{"formula": "monoclinic GeS2", "sg": "P21/c", "case": "As-for-Ge substitution", "xc": "ML-r2SCAN+rVV10 with HSE06 band edges", "remark": "further charges may be stable", "(1-/0) charge transition level above the VBM [eV]": 2.14}
{"formula": "triclinic Ba4LiSn11O16", "sg": "P1", "xc": "ML-r2SCAN meta-GGA", "formation energy per atom [eV/atom]": -1.81}